YFeIr₄Ga₂ in P4/mmm, tetragonal
functional: ML-r2SCAN
minimum unscreened ħω_p over polarizations: 2.5 eV

C4H8Ru2O2Se in P-1
functional: ML-r2SCAN+rVV10
E_CB2 − E_CB1: 0.0 eV

NiSi in P6₃/mmc, hexagonal
functional: ML-r2SCAN
ε′(633 nm): -3

SrAg₆Ge₄ in P-6m2, hexagonal
functional: ML-r2SCAN
mean interband ε″ (800–2500 nm): 50

CaZn₂N₂ in P-3m1, trigonal, Zn antisite on the N site
functional: ML-HSE06
remark: further charges may be stable
(0/−) defect level below the bottom of the conduction band: 0.2 eV

BeIr₄Pd₃ in P4, tetragonal
functional: ML-r2SCAN
elastic tensor component C66: 112 GPa

PdFe(CO₃)(SeO₃) in R3, rhombohedral
functional: ML-r2SCAN+U+rVV10
largest atom-resolved magnetic moment: 4 Bohr magnetons

Ga₃H₁₆C₁₄O in R-3, rhombohedral
functional: ML-r2SCAN with spin–orbit coupling
r²SCAN bandgap including SOC: 2.6 eV

NaGdCaWO₆ in P2₁, monoclinic
functional: ML-r2SCAN and HSE06
energy-harvesting figure of merit FOM_max: 1.5 GPa

C₁₈H₁₅NO₄ in P-1, triclinic
functional: ML-r2SCAN+rVV10
c-axis hole mass mh,c: 4 m_e

La₂Cu₃Al in P6₃/mmc, hexagonal
functional: ML-r2SCAN
position of the reflectivity dip: 649 nm

La6Bi3As2Te in C2/m
functional: ML-r2SCAN
density of states at the Fermi level: 0.24 per eV per atom

Ca₃RhAu₂Zn₃ in P-62m, hexagonal
functional: ML-r2SCAN
ρλ product along the best axis: 15 ×10⁻¹⁶ Ω m²

Tb₂PtGe₃ in Fmmm, orthorhombic
functional: ML-r2SCAN
DOS at the Fermi level (SOC included): 0.43 per eV per atom

O₁₄H₁₅N₃ in Cc, monoclinic
functional: ML-HSE06
estimated direct band gap: 5.4 eV

Na2ReO4 in C2/m
functional: ML-r2SCAN
cohesive energy Ec: 4.9 eV per atom